Machine-learning estimates, not calculations

Iron at an aluminum site paired with a Nb_Al substitution in α-Al2O3 [R-3c] was studied in ML-predicted HSE06, where its binding energy (positive if they attract) (between neutral defects) equals 1.86 eV.